Machine-learning estimates, not calculations

When the HfIr$_3$(100)/Hf$_5$Al$_3$N(10$\bar{1}$0) interface is calculated with ML-r2SCAN+rVV10, the interface separation energy is 6.1 J/m².

When the AgI(111)B/WS$_2$(0001) interface is calculated with ML-r2SCAN+rVV10, the interface separation energy is 0.19 J/m².

We ran ML-r2SCAN+rVV10 on the BaTe$_3$(101)/PbBr$_2$(001) interface and found that its interface separation energy is 0.44 J/m².

When Fm-3m Co(111) on Pm-3m NbRh3(110) is calculated with ML-r2SCAN+rVV10, the interface separation energy is 4.13 J/m².

We ran ML-r2SCAN+rVV10 on Fm-3m ZrC(100) on P-3m1 CaCd2P2(10-11) (remark: this method failed a lab check: work of separation) and found that its interface separation energy is 0.96 J/m².

We ran ML-r2SCAN+rVV10 on the Cr$_2$AlC(0001)/Pd$_3$Sn(100) interface and found that its interface separation energy is 4.84 J/m².

When the Be(0001)/Ba$_2$ZnBi$_2$(110) interface is calculated with ML-r2SCAN+rVV10 (remark: this method failed a lab check: work of separation), the interface separation energy is 0.93 J/m².

When the Al(100)/MoSe$_2$(0001) interface is calculated with ML-r2SCAN+rVV10 (remark: this method failed a lab check: work of separation), the interface separation energy is 0.42 J/m².

When the BaSb$_2$O$_6$(10$\bar{1}$1)/InSb(110) interface is calculated with ML-r2SCAN+rVV10, the interface separation energy is 0.63 J/m².

When the Ru(0001)/Rb$_2$CaH$_4$(001) interface is calculated with ML-r2SCAN+rVV10 (remark: this method failed a lab check: work of separation), the interface separation energy is 0.91 J/m².

When Hf(0001) on YF3(010) (β-YF3 structure) is calculated with ML-r2SCAN+rVV10 (remark: this method failed a lab check: a work of adhesion's change between two substrates), the work of interfacial separation per unit area is 0.8 J/m².

We ran ML-r2SCAN+rVV10 on the Pd(110)/InP(111)A interface (remark: this method failed a lab check: work of separation) and found that its interface separation energy is 3 J/m².

When Pmmn Cu3Al(001) on I41/a CaMoO4(101) is calculated with ML-r2SCAN+rVV10 (remark: this method failed a lab check: work of separation), the interface separation energy is 0.86 J/m².

We ran ML-r2SCAN+rVV10 on Fm-3m PbTe(111) on F-43m ZnSe(111)A and found that its interface separation energy is 0.44 J/m².

We ran ML-r2SCAN+rVV10 on the Sc$_5$Si$_3$(10$\bar{1}$0)/RbLaSe$_2$(0001) interface (remark: this method failed a lab check: work of separation) and found that its interface separation energy is 0.34 J/m².

When the TaB$_2$(10$\bar{1}$1)/BaZrO$_3$(100) interface is calculated with ML-r2SCAN+rVV10 (remark: this method failed a lab check: work of separation), the interface separation energy is 1.43 J/m².

When Fd-3m C(110) on F-43m ZnTe(110) is calculated with ML-r2SCAN+rVV10, the interface separation energy is 1.61 J/m².

We ran ML-r2SCAN+rVV10 on the Rh$_2$P(111)/CrB$_4$(100) interface and found that its interface separation energy is 3.88 J/m².

When the Ti$_3$SiC$_2$(0001)/Nb$_3$Sn(110) interface is calculated with ML-r2SCAN+rVV10, the interface separation energy is 5.18 J/m².

We ran ML-r2SCAN+rVV10 on the LuMg(110)/LiB$_3$O$_5$(100) interface (remark: this method failed a lab check: work of separation) and found that its interface separation energy is 1.39 J/m².

When P63/mmc AuSn(0001) on Fm-3m Rh(111) is calculated with ML-r2SCAN+rVV10, the interface separation energy is 2.87 J/m².

We ran ML-r2SCAN+rVV10 on the tetragonal ZrO$_2$(001)/PbClF(001) interface and found that its interface separation energy is 0.34 J/m².

We ran ML-r2SCAN+rVV10 on the AlP(110)/KI(110) interface and found that its interface separation energy is 0.38 J/m².

We ran ML-r2SCAN+rVV10 on TiAl(101) on a La-terminated La$_2$SiO$_5$(010) (X1 oxyorthosilicate type) substrate (remark: this method failed a lab check: a work of adhesion's change between two substrates) and found that its work of interfacial separation per unit area is 1.46 J/m².

When Cmcm KCuO2(110) on I-42d CuInS2(101) is calculated with ML-r2SCAN+rVV10, the interface separation energy is 0.61 J/m².

We ran ML-r2SCAN+rVV10 on the Co$_2$FeGa(100)/Mn$_2$Au(001) interface and found that its interface separation energy is 3.76 J/m².

We ran ML-r2SCAN+rVV10 on the LiPd(10$\bar{1}$0)/Pb$_2$O$_3$(10$\bar{1}$) interface (remark: this method failed a lab check: work of separation) and found that its interface separation energy is 2.21 J/m².

When Fm-3m YP(100) on R-3m SmSI(0001) is calculated with ML-r2SCAN+rVV10 (remark: this method failed a lab check: work of separation), the interface separation energy is 0.38 J/m².

When Immm Li2PdO2(001) on P4mm PbTiO3(100) is calculated with ML-r2SCAN+rVV10, the interface separation energy is 1.67 J/m².

We ran ML-r2SCAN+rVV10 on the NbIr$_3$(110)/Ag(111) interface and found that its interface separation energy is 3.1 J/m².

We ran ML-r2SCAN+rVV10 on the GaSb(100)/AlSb(100) interface and found that its interface separation energy is 2.08 J/m².

When the TiSe$_2$(0001)/Ti$_3$InN(100) interface is calculated with ML-r2SCAN+rVV10, the interface separation energy is 1.75 J/m².